According to ML-r2SCAN, C5H4O4N2 (Fd-3m, no. 227) (remark: without LO-TO splitting) has a highest zone-center phonon of 3317 cm-1.
At the ML-r2SCAN level, Cu6Fe2PS8 (P-4m2) (remark: without LO-TO splitting) shows a highest zone-center phonon of 442 cm-1.
At the ML-r2SCAN level, the beryllium aluminum zinc nitride Be2AlZnN11 (R3m, no. 160) (remark: without LO-TO splitting) shows a highest zone-center phonon of 2160 cm-1.
According to ML-r2SCAN, Fe7Ni9 (C2/m) (remark: without LO-TO splitting) has a highest zone-center phonon of 294 cm-1.
According to ML-r2SCAN+rVV10, intermetallic CrMn2Bi2 (I4/mmm, no. 139) (remark: without LO-TO splitting) has a highest zone-center phonon of 226 cm-1.
At the ML-r2SCAN+rVV10 level, the cesium lithium titanium sulfide Cs2Li2TiS4 (I4/mmm, no. 139) (remark: without LO-TO splitting) shows a highest zone-center phonon of 474 cm-1.
At the ML-r2SCAN+U level, PbCo7F16 (C2) (remark: without LO-TO splitting) shows a highest zone-center phonon of 489 cm-1.
At the ML-HSE06 level, GaVPo4 (Pnma, no. 62) (remark: without LO-TO splitting) shows a highest zone-center phonon of 267 cm-1.
According to ML-r2SCAN+rVV10, Ba2Lu2CuSnSe6 (P-1, no. 2) (remark: without LO-TO splitting) has a highest zone-center phonon of 204 cm-1.
At the ML-r2SCAN+U+rVV10 level, CrCl2 (chromium(II) chloride) (C2/m, no. 12) (remark: without LO-TO splitting) shows a highest zone-center phonon of 338 cm-1.
At the ML-r2SCAN level, monoclinic yttrium oxytungstate (remark: without LO-TO splitting) shows a highest zone-center phonon of 855 cm-1.
At the ML-r2SCAN+rVV10 level, BiCuP2S6 (P-1, no. 2) (remark: without LO-TO splitting) shows a highest zone-center phonon of 599 cm-1.
At the ML-r2SCAN level, Rb2K2ZrPo4 (Pnma) (remark: without LO-TO splitting) shows a highest zone-center phonon of 209 cm-1.
At the ML-r2SCAN+rVV10 level, Al6Si4Se13 (P4/nnc, no. 126) (remark: without LO-TO splitting) shows a highest zone-center phonon of 495 cm-1.
At the ML-r2SCAN level, CuPN2 (I-4m2, no. 119) (remark: without LO-TO splitting) shows a highest zone-center phonon of 1092 cm-1.
At the ML-r2SCAN+rVV10 level, TeSe2SO2 (P1, no. 1) (remark: without LO-TO splitting) shows a highest zone-center phonon of 773 cm-1.
According to ML-r2SCAN, Ac3FeO6 (Cmc21) (remark: without LO-TO splitting) has a highest zone-center phonon of 606 cm-1.
According to ML-r2SCAN, the sodium thallium oxide Na3TlO2 (Pnma, no. 62) (remark: without LO-TO splitting) has a highest zone-center phonon of 453 cm-1.
According to ML-HSE06, Se2Nb2O7 (Fd-3m, no. 227) (remark: without LO-TO splitting) has a highest zone-center phonon of 879 cm-1.
According to ML-r2SCAN, the strontium hafnium platinum oxide Sr2HfPtO6 (P21/c, no. 14) (remark: without LO-TO splitting) has a highest zone-center phonon of 800 cm-1.
According to ML-r2SCAN, the cesium zinc beryllium telluride Cs2Zn2BeTe4 (Ibam, no. 72) (remark: without LO-TO splitting) has a highest zone-center phonon of 416 cm-1.
According to ML-r2SCAN+U, CaNi2WO6 (R3) (remark: without LO-TO splitting) has a highest zone-center phonon of 822 cm-1.
At the ML-r2SCAN+rVV10 level, BaAg2SnSe2S2 (C2, no. 5) (remark: without LO-TO splitting) shows a highest zone-center phonon of 342 cm-1.
At the ML-r2SCAN level, CaZn2 (P63/mmc) (remark: without LO-TO splitting) shows a highest zone-center phonon of 207 cm-1.
According to ML-r2SCAN+U+rVV10, V(CO3)2 (vanadium(IV) carbonate) (I-42d, no. 122) (remark: without LO-TO splitting) has a highest zone-center phonon of 1524 cm-1.
At the ML-r2SCAN+U level, MnIn2GeO6 (R3) (remark: without LO-TO splitting) shows a highest zone-center phonon of 652 cm-1.
At the ML-HSE06 level, the hafnium titanium sulfide Hf2TiS6 (P42/mnm, no. 136) (remark: without LO-TO splitting) shows a highest zone-center phonon of 386 cm-1.
According to ML-r2SCAN+rVV10, the lithium copper iodide LiCuI3 (Cmc21, no. 36) (remark: without LO-TO splitting) has a highest zone-center phonon of 252 cm-1.
According to ML-r2SCAN+rVV10, ordered K0.75Na0.25S (I4/mcm, no. 140) (remark: without LO-TO splitting) has a highest zone-center phonon of 471 cm-1.
At the ML-r2SCAN+rVV10 level, Cs3HI2 (P-3m1, no. 164) (remark: without LO-TO splitting) shows a highest zone-center phonon of 483 cm-1.
At the ML-r2SCAN level, ordered Ba0.75Ca0.25Li2SiTe4 (I222, no. 23) (remark: without LO-TO splitting) shows a highest zone-center phonon of 409 cm-1.
According to ML-r2SCAN+U, the lanthanum aluminum vanadium oxide La3Al2VO9 (C2/m, no. 12) (remark: without LO-TO splitting) has a highest zone-center phonon of 794 cm-1.